# Approximate values from a learned model for known or invented materials

Within ML-r2SCAN, ZnInCo₆ (P1) is found to have a transverse sound velocity of 2.48 km/s.

Within ML-r2SCAN, Ga₂ZnBa₂ (C2/m) is found to have a transverse sound velocity of 1.64 km/s.

Within ML-r2SCAN, PdPtTl5 (P4/mmm) is found to have a transverse sound velocity of 1.085 km/s.

Within ML-r2SCAN, Rh₄Ir₂Sn₆Fe₂Mg (F-43m) is found to have a transverse sound velocity of 2.10 km/s.

HgV₂INO₈ (P-1) was studied in ML-r²SCAN+rVV10, where its transverse sound velocity equals 1.73 km/s.

Within ML-r2SCAN, Ru₃Zr₅ (P4/ncc) is found to have a transverse sound velocity of 2.77 km/s.

Within ML-r2SCAN, GaGeRu₂RhC (R-3m) is found to have a transverse sound velocity of 3.06 km/s.

Within ML-r2SCAN, Ra2CaVO6 (P21/c) is found to have a transverse sound velocity of 2.60 km/s.